Q: What does ML-DFT-r2SCAN give for a (100) slab of orthorhombic yttrium ruthenium oxide (Y3RuO) (Pnma)?
A: The work function Φ is 2.71 eV.

Q: What does ML-r²SCAN, quasi-harmonic to first order give for hexagonal vanadium boride (VB2) (P6_3/mmc)?
A: The mean linear thermal expansion coefficient at 300 K from r2SCAN is 5.5 ×10⁻⁶ K⁻¹.

Q: What does ML-DFT-r2SCAN give for orthorhombic SrSMn6 (Pma2)?
A: The incompressibility is 47.6 GPa.

Q: What does ML-r²SCAN with HSE06 band edges give for Ta vacancy in GaTaO4 (I41md) (remark: further charges may be stable)?
A: The (0/−) defect level above the top of the valence band is 1.31 eV.

Q: What does ML-RPBE give for the tetragonal Ta3Sb7O25 (001) surface (P4/n)?
A: The RPBE ΔE_ads(*H) is -1.26 eV.

Q: What does ML-HSE06 + SOC give for the Al0.125Ga0.875As0.5Sb0.5/In0.5625Al0.3125Ga0.125P interface on a (001) GaAs substrate (remark: this method failed a lab check)?
A: The hole barrier from Al0.125Ga0.875As0.5Sb0.5 into In0.5625Al0.3125Ga0.125P is 1.21 eV.

Q: What does ML-DFT-HSE06 give for monoclinic Pa14Ta7Al8BN44 (P2_1/c) (remark: without LO-TO splitting)?
A: The top zone-centre optical mode is 934 cm-1.

Q: What does ML-r²SCAN+rVV10 give for glassy Zn20Ga11.9Si7.2In3.4O57.4 (remark: a learned potential made the glass)?
A: The E-modulus is 92 GPa.

Q: What does ML-r²SCAN+rVV10 give for tetragonal gallium tin germanide (GaSn2Ge2) (I-4)?
A: The formation energy is 0.08 eV per atom.

Q: What does ML-DFT-HSE06 give for Hg6K2Te (C2/c)?
A: The predicted bandgap is 0.00 eV.

Task: estimate the ML-DFT-r2SCAN result for RbTl2NbO4 (Imm2).
Answer: modulus of elasticity in shear 9.6 GPa

Task: estimate the ML-r²SCAN+rVV10 result for Ga2As2HBr (R3m).
Answer: hole effective mass 0.48 mₑ

Task: estimate the ML-r²SCAN with HSE06 band edges result for a Zn-on-In substitution (ZnIn) in cubic ordered InSb0.125As0.875 (F-43m) (remark: further charges may be stable).
Answer: (+/0) defect level above the top of the valence band 0.01 eV

Task: estimate the ML-DFT-r2SCAN result for C8H20S2Si2 (P-1).
Answer: total (electronic + ionic) dielectric constant 3.70

Task: estimate the ML-HSE06 + SOC result for the In0.6875Al0.125Ga0.1875As0.875Sb0.125/Hg0.125Mg0.875Se interface on a (001) GaSb substrate (remark: this method failed a lab check).
Answer: hole barrier from In0.6875Al0.125Ga0.1875As0.875Sb0.125 into Hg0.125Mg0.875Se 1.42 eV

Task: estimate the ML-r²SCAN on a learned potential's paths result for migration of the Cd vacancy in tetragonal CdGeP2 (I-42d) (ion charge: 2, path: the easiest).
Answer: activation energy for migration 0.90 eV